Learned estimates of DFT results for known or invented materials (not first-principles results):

We ran ML-HSE06 on a CaMg2As2(10-12) slab in P-3m1, no. 164 (from the bulk band edges) and found that its valence band maximum below the vacuum level is 4.23 eV. We ran ML-HSE06 on the (20-1) surface of MoMn2P12 in C2/c (from the bulk band edges) and found that its valence band maximum below the vacuum level is 5.74 eV. We ran ML-HSE06 on the (10-14) face of CaSiF6 (calcium hexafluorosilicate) in R-3, no. 148 (from the bulk band edges) and found that its valence band maximum below the vacuum level is 11.14 eV. We ran ML-r²SCAN on a CuNbF6(111) slab in Fm-3m, no. 225 (from the bulk band edges) and found that its valence band maximum below the vacuum level is 5.02 eV. When a ZrNiF6(010) slab in P2/c, no. 13 (from the bulk band edges) is calculated with ML-r²SCAN+rVV10, the valence band maximum below the vacuum level is 8.94 eV. We ran ML-r²SCAN on a Ruddlesden–Popper Li2SrNb2O7(114) slab in I4/mmm, no. 139 (from the bulk band edges) and found that its valence band maximum below the vacuum level is 6.18 eV. We ran ML-r²SCAN on an InAsTe3(110) slab in Cmc21, no. 36 (from the bulk band edges) and found that its valence band maximum below the vacuum level is 5.13 eV. We ran ML-HSE06 on a Sr2LaAlO5(22-3) slab in C2, no. 5 (from the bulk band edges) and found that its valence band maximum below the vacuum level is 5.89 eV.